# Learned estimates of DFT results for materials that may not exist

With ML-r2SCAN+rVV10, we obtain for RuLa4SeTe2 in P2/m an absorption cross section per unit volume of a small sphere in water from 400 to 700 nm of 9.4 μm²/μm³.
Calculations on Pd10Ni2TaLa2 in Pbcm with ML-r2SCAN meta-GGA yield an absorption cross section per unit volume of a small sphere in water from 400 to 700 nm of 13.4 μm²/μm³.